# Predictions of a model fitted to DFT for known or invented materials (not simulated directly)

[ML-PBEsol+U] Na2EuTiO4 in P3121: below-bandgap Fresnel reflectance = 0.12
[ML-r2SCAN and HSE06] CaAgScSe3 in #63: below-bandgap Fresnel reflectance = 0.22
[ML-PBEsol+U] Ag2CdSiO4 in #15: below-bandgap Fresnel reflectance = 0.14
[ML-r2SCAN and HSE06] Mn2InAs3Se8 in #33: below-bandgap Fresnel reflectance = 0.24
[ML-HSE06 hybrid DFT] Cs3BS3 in #11: below-bandgap Fresnel reflectance = 0.08
[ML-r2SCAN meta-GGA] MgRh2O4 in #227: below-bandgap Fresnel reflectance = 0.18
[ML-HSE06 hybrid DFT] SrZnCr2Ru2F24 in #2: below-bandgap Fresnel reflectance = 0.055
[ML-r2SCAN meta-GGA] Ni2Zr3O8 in #12: below-bandgap Fresnel reflectance = 0.13
[ML-r2SCAN meta-GGA] PbTiSi2O7 in #5: below-bandgap Fresnel reflectance = 0.12
[ML-HSE06 hybrid DFT] Np2BTeO4F3 in #2: below-bandgap Fresnel reflectance = 0.09
[ML-HSE06 hybrid DFT] K9CdCu3Se7 in P-1: below-bandgap Fresnel reflectance = 0.10
[ML-HSE06 hybrid DFT] rubidium hexafluorotitanate(IV) in #186: below-bandgap Fresnel reflectance = 0.034
[ML-HSE06 hybrid DFT] Bi4ZnS7 in #164: below-bandgap Fresnel reflectance = 0.29
[ML-r2SCAN meta-GGA] lithium scandium oxide in #141: below-bandgap Fresnel reflectance = 0.11
[ML-HSE06 hybrid DFT] SrP in #189: below-bandgap Fresnel reflectance = 0.19
[ML-HSE06 hybrid DFT] MnHf(AsO4)2 in #119: below-bandgap Fresnel reflectance = 0.10
[ML-HSE06 hybrid DFT] ScHfSbO6 in P312: below-bandgap Fresnel reflectance = 0.11
[ML-r2SCAN and HSE06] Tb3NiAlS7 in P63: below-bandgap Fresnel reflectance = 0.19
[ML-HSE06 hybrid DFT] CsLiBr2 in #15: below-bandgap Fresnel reflectance = 0.059
[ML-HSE06 hybrid DFT] MgZrSi2O7 in #5: below-bandgap Fresnel reflectance = 0.07
[ML-r2SCAN meta-GGA] KLuZnSe3 in Cmcm: below-bandgap Fresnel reflectance = 0.15
[ML-r2SCAN meta-GGA] KSm3F10 in #225: below-bandgap Fresnel reflectance = 0.043
[ML-r2SCAN meta-GGA] Nd11Y5O24 in #5: below-bandgap Fresnel reflectance = 0.11
[ML-HSE06 hybrid DFT] Ca2Ti3O8 in #12: below-bandgap Fresnel reflectance = 0.12